Surrogate-model predictions for possibly hypothetical materials.

orthorhombic BaCdSe2O6 (space group Pnma), at 300 kelvin by ML-DFT (r2SCAN) => lattice heat conductivity 1.03 W/mK
monoclinic Ni16Zn3TmLi3 (space group C2) by ML-DFT (r2SCAN) => bulk modulus −V(∂P/∂V) 154 GPa
orthorhombic AgScSi (space group Pnma) by ML-DFT (r2SCAN) => transverse sound velocity 3.33 km/s
triclinic OsTe2I12 (space group P-1) by ML-r2SCAN+rVV10 => maximum on-site magnetic moment 0.96 μB
triclinic C16H11V3O2 (space group P-1) by ML-r2SCAN+rVV10 shifted to the HSE06 gap => Δn at 589 nm 0.42
BaC2P2H8Cl2 (space group P-1) by ML-r2SCAN+rVV10 => electron DOS mass m_de 1.46 m_0
hexagonal Cr2Mo3Si3 (space group P6_3/mcm) by ML-DFT (r2SCAN) => Poisson ratio (ν) 0.251
monoclinic Rh3Sr2Sb2 (space group C2/m) by ML-DFT (r2SCAN) => spectral width of the hyperbolic regime 0.001 eV
monoclinic Zn6Mg5Y (space group C2/m) by ML-DFT (r2SCAN) => mean ε2 over 800–2500 nm (interband only, no Drude term) 68.0
NiZn2Ga (space group P21/m) by ML-DFT (r2SCAN) => L* (CIELAB colour) 79.0
La6In5Sb (space group Immm) by ML-DFT (r2SCAN) => interband ε_2 at 2 eV 19.7
cubic Y4C3S (space group Pm-3m) by ML-DFT (r2SCAN) => F_vib including zero-point energy at 50 K 49.1 meV/atom
trigonal MgBr2(0001) on tetragonal Sr4As2O(110) by ML-r2SCAN+rVV10 with HSE06 band edges => CBO (MgBr2 relative to Sr4As2O) -1.28 eV
rhombohedral MnCa4O6 (space group R-3c) by ML-hybrid DFT (HSE06) => refraction index 2.02
non-crystalline 66.7Ta2O5-33.3ZrO2 (mol%) by ML-r2SCAN+rVV10 (remark: a learned potential made the glass) => mean number of nearest neighbours around a cation 5.82
triclinic CrH16C8O2Br2(001) surface (space group P-1) by ML-DFT (r2SCAN) => directionally averaged tensile surface stress 0.06 N/m